Values estimated by a neural network for possibly hypothetical materials.

[ML-r2SCAN+rVV10] Ba2Au3MnSb4 (No. 115): C44 = 27.7 GPa
[ML-r2SCAN] Y6Ga4Pd6Au5 (No. 123): C44 = 36.9 GPa